## HoPtCd in P-62m, hexagonal
ML-DFT-r2SCAN results
states at Fermi level: 0.7 per eV per atom